According to ML-HSE06+SOC, the In0.5625Al0.4375As0.6875P0.3125/AlAs heterojunction, (001) orientation, at the in-plane lattice constant of InP (remark: this method failed a lab check) has a conduction band offset of AlAs with respect to In0.5625Al0.4375As0.6875P0.3125 of 0.1 eV.